Estimates for ideal, clean interfaces

[ML-predicted r2SCAN+rVV10] cubic CoAl2O4 (100)/tetragonal ZnSiAs2 (100) interface: work of separation (WoS) = 1.4 J m-2
[ML-predicted r2SCAN+rVV10] fcc Cu (100)/wurtzite-derived Zn2PN3 (100) interface (remark: this method failed a lab check: work of separation): work of separation (WoS) = 1.63 J m-2
[ML-predicted r2SCAN+rVV10] hexagonal Zr (10-10)/body-centered cubic Mo (100) interface: work of separation (WoS) = 4.95 J m-2
[ML-predicted r2SCAN+rVV10] rhombohedral Bi2Te2S (0001)/rhombohedral RbSmO2 (0001) interface: work of separation (WoS) = 0.3 J m-2
[ML-predicted r2SCAN+rVV10] P4/nmm TmOI(001) on Fm-3m HoN(100): work of separation (WoS) = 0.39 J m-2
[ML-predicted r2SCAN+rVV10] Pm-3m PrB6(111) on I4/mmm WSi2(110): work of separation (WoS) = 2.41 J m-2
[ML-predicted r2SCAN+rVV10] rhombohedral AlF3 (10-14)/hexagonal CdS (11-20) interface: work of separation (WoS) = 0.72 J m-2
[ML-predicted r2SCAN+rVV10] cubic NiAl (111)/cubic SrF2 (111) interface (remark: this method failed a lab check: work of separation): work of separation (WoS) = 1.28 J m-2
[ML-predicted r2SCAN+rVV10] Pm-3m SrMg(110) on R-3c NdAlO3(10-14) (remark: this method failed a lab check: work of separation): work of separation (WoS) = 1.29 J m-2
[ML-predicted r2SCAN+rVV10] hexagonal NbAu2 (11-20)/monoclinic Ni3Sn4 (20-1) interface: work of separation (WoS) = 2.78 J m-2
[ML-predicted r2SCAN+rVV10] rutile-type RuO2 (100)/full-Heusler Co2MnSn (100) interface: work of separation (WoS) = 3.51 J m-2
[ML-predicted r2SCAN+rVV10] cubic Ca (111)/face-centered cubic Pt (110) interface: work of separation (WoS) = 4.17 J m-2